According to ML-DFT-r2SCAN, LiSb3O4I2 (1 2 2) (space group Amm2) (from the bulk band edges) has an ionization potential of 5.61 eV.

According to ML-r2SCAN with HSE06 band edges, the point defect Er_{Cd} in Cd3SiO5 (space group P4/nmm) (remark: further charges may be stable; 4f levels left out) has a (+/0) thermodynamic transition level above the valence band edge of 2.47 eV.

According to ML-DFT-r2SCAN, a dilute Ag solute in Ti (space group P63/mmc) has an enthalpy of solution from the pure element of 0.43 eV.

According to ML-DFT-r2SCAN, the SiO2/largely disordered Sr interface (remark: a learned potential made the glass; this method failed a lab check) has an eWF of 2.82 eV.

At the ML-DFT-r2SCAN level, the point defect Vac_{Pt}^0 in Ni3PtSi6 (space group R-3m) (under platinum-rich conditions) shows a formation energy of 2.86 eV.

According to ML-r2SCAN+rVV10, Rb4TlBr5 (1 0 0) (space group I4/m) (from the bulk band edges) has an ionization potential of 5.65 eV.

At the ML-rev-vdW-DF2 level, CaEu3H4F4 (space group I-4m2) shows an enthalpy of formation of -2.31 eV atom⁻¹.

According to ML-DFT-r2SCAN, La4HfV9NO29 (space group C2/c) has a mh* of 14.3 m_0.

According to ML-DFT-r2SCAN, Bi3B5O12 (0 0 1) (space group Pnma) (from the bulk band edges) has an ionization potential of 6.13 eV.

According to ML-HSE06 with spin–orbit coupling, the MgS–GaSb heterointerface, coherently strained to (110)-oriented In0.49Ga0.51As (remark: this method failed a lab check) has a VBO (MgS relative to GaSb) of -2.49 eV.

According to ML-HSE06 with spin–orbit coupling, the SiGe (68.75% Ge)–Ge heterointerface, coherently strained to (110)-oriented GaAs (remark: this method failed a lab check) has a CBO (Ge relative to Si0.3125Ge0.6875) of 0.04 eV.

At the ML-r2SCAN+rVV10 with HSE06 band edges level, cubic BaSnO3(100) covered by rhombohedral NaBiO3(0001) shows a VBO (NaBiO3 relative to BaSnO3) of -1.72 eV.

At the ML-r2SCAN+rVV10 with HSE06 band edges level, hexagonal WSe2(0001) covered by tetragonal PbTiO3(210) shows a VBO (PbTiO3 relative to WSe2) of -0.56 eV.

According to ML-r2SCAN with HSE06 band edges, the point defect Vac_{Mn} in MnP3 (space group P-1) (in the growth environment that most promotes this defect) (remark: further charges may be stable) has a formation energy with the Fermi level at midgap of 1.92 eV.

According to ML-r2SCAN+rVV10, non-crystalline aluminum barium magnesium oxide (Al₀.₆₄Ba₀.₂₅Mg₀.₁₁O₁.₃₂) (remark: a learned potential made the glass) has a modulus of elasticity of 83 GPa.

According to ML-r2SCAN+U, Ni2CoMoO6 (space group Cmmm) has an estimated band gap of 1.44 eV.

At the ML-DFT-r2SCAN level, SrAu5 (0001) (space group P6/mmm) shows a vacuum work function of 4.36 eV.

At the ML-r2SCAN+rVV10 level, the CsCl-type PrHg(110)/orthorhombic InGaN2(100) [wurtzite (11-20)] interface (remark: this method failed a lab check) shows an interfacial work of separation of 2.18 J m-2.

According to ML-RPBE, NdZn2Si2 (1 0 3) (space group I4/mmm) has a RPBE ΔE_ads(*H) of 0.01 eV.

According to ML-DFT-r2SCAN, the (001) surface of La11Sc3CuGe8 (space group Amm2) has a vacuum work function of 2.44 eV.

According to ML-r2SCAN+rVV10 with HSE06 band edges, single-layer HfSe2 in contact with Au(111) (remark: this method failed a lab check) has a φBn of 0.25 eV.

At the ML-DFT-r2SCAN level, non-crystalline Te18.2Pb6.2Al6.2Ge5.8O63.6 (remark: a learned potential made the glass) shows a static dielectric constant of 15.6.

At the ML model of a learned potential level, non-crystalline GeTeS (atomic ratio Ge:Te:S = 24:21:55) shows a ρ of 3.27 g/cm3.

According to ML-r2SCAN+rVV10, non-crystalline Si–B–O–N (21.6 at.% Si, 20 at.% B, 28.6 at.% O and 29.8 at.% N) (remark: a learned potential made the glass) has an energy of formation from the elements of -1.77 eV atom⁻¹.

At the ML-r2SCAN+rVV10 level, Cu(001)/Si-terminated W5Si3(110) (remark: this method failed a lab check) shows an interfacial work of separation of 3.10 J m-2.

At the ML-r2SCAN+rVV10, quasi-harmonic to first order level, Sc3SbO2 (space group Pccm) shows an αV/3 at 300 K (r2SCAN) of 11.1 ppm/K.

At the ML-DFT-r2SCAN level, CuAlAs2 (space group Pm) shows a directionally averaged lattice thermal conductivity κl at 300 K for a monoisotopic composition (Peierls–Boltzmann equation, r2SCAN) of 6.4 W/(m·K).

According to ML-r2SCAN+rVV10, LiGa5Se8 (space group Pmma) has an enthalpy of formation of -0.76 eV atom⁻¹.

At the ML-r2SCAN+rVV10 level, the C49 ZrSi2(021)/rhombohedral GeTe(11-20) interface (remark: this method failed a lab check) shows an interfacial work of separation of 1.10 J m-2.

According to ML-HSE06 with spin–orbit coupling, In0.375Al0.625As/AlAs0.8125Sb0.1875 on In0.0625Ga0.9375As(001) (remark: this method failed a lab check) has a CBO (AlAs0.8125Sb0.1875 relative to In0.375Al0.625As) of -0.17 eV.

At the ML model of a dielectric-dependent hybrid with spin–orbit coupling level, the β-AlGaO3–β-Al0.75In0.25GaO3 heterointerface, coherently strained to (001)-oriented β-AlGaO3 (remark: this method failed a lab check) shows a VBO (β-AlGaO3 relative to β-Al0.75In0.25GaO3) of -0.15 eV.